Values estimated by a neural network for possibly hypothetical materials (not first-principles results)

Calculations on Pd5W4 [I4/mmm] with ML-r2SCAN yield a maximum plasma energy ħω_p of 4.68 eV.
With ML-r2SCAN, we obtain for CoCd₃Se₄ [P4̄m2] an energetic preference for ferromagnetism over the lowest-lying alternative ordering of -54 meV per magnetic atom.
Calculations on Ac3EuPa6Ni2H24 [Pm] with ML-r2SCAN+rVV10 yield a R(450 nm) of 27.3 %.
With ML-r2SCAN+U, we obtain for FeMnLaO₆ [C2] an elastic modulus of 147 GPa.
Calculations on K2BiWO4(PO4) [Ibca] with ML-r2SCAN shifted to the HSE06 gap+SOC yield a n_c(589 nm) of 1.86.
Calculations on NiRh₄Ca₂Sb₃ [P4̄m2] with ML-r2SCAN yield an electronic density of states N(E_F) with SO coupling of 0.603 per eV per atom.
With ML-r2SCAN, we obtain for Rh3Cu [R-3m] an unsigned degree of spin polarisation at E_F of 4.8 %.
Calculations on Sr6Ga2O8(NH2)F [C2] with ML-r2SCAN shifted to the HSE06 gap yield a birefringence at 589 nm of 0.0187.